| crystal | symmetry | system | method | remark | result |
|---|---|---|---|---|---|
| amorphous As47S25Se28 | - | - | ML-r2SCAN+rVV10 | a learned potential made the glass | Young's modulus E 15.4 GPa |
| Sc2NiGeSe4S | P4/mmm | (001) surface | ML-r2SCAN | - | workfunction 5.12 eV |
| RbNa$_2$S$_3$H$_3$ | P2$_1$/m | - | ML-HSE06 | - | estimated band-gap energy 4.35 eV |
| a-LaYO$_x$N$_y$ (La:Y = 96:4, O:N = 92:8) | - | - | ML-r2SCAN with HSE06's shift | a learned potential made the glass; this method failed a lab check | estimated optical band gap (Tauc) 3.36 eV |
| tetragonal YB$_4$(001)/orthorhombic Ca$_2$Ge(100) interface | - | - | ML-r2SCAN+rVV10 with HSE06 band edges | this method failed a lab check | E$_c$ − E$_F$ at the interface 0.57 eV |
| RuNiZnY | F$\bar{4}$3m | - | ML-r2SCAN | - | plasma frequency 4.25 eV |
| Os$_2$HfIn | Fm$\bar{3}$m | - | ML-r2SCAN | - | unscreened plasma frequency ω$_p$ from the r²SCAN functional 5.33 eV |
| Sr3La2Ca4FeO15 | R3m | neutral O vacancy, O-rich | ML-r2SCAN | - | ΔE$_f$ 0.16 eV |
| trigonal Si$_3$N$_4$(10$\bar{1}$0)/hexagonal MoTe$_2$(0001) interface | - | - | ML-r2SCAN+rVV10 with HSE06 band edges | - | barrier height for holes going from Si$_3$N$_4$ to MoTe$_2$ -0.94 eV |
| Sn$_2$Ta$_4$Br$_9$O$_3$ | P$\bar{1}$ | interstitial O diffusion, path: the easiest | ML-HSE06 on a learned potential's paths | - | migration barrier 0.80 eV |
| P3121 Te(10-10) on I4/mmm Ba2ZrO4(001) | - | - | ML-r2SCAN+rVV10 with HSE06 band edges | - | barrier height for holes going from Te to Ba$_2$ZrO$_4$ 1.87 eV |
| PdMn$_4$V$_5$ | P4/mmm | - | ML-r2SCAN | - | G-modulus 71 GPa |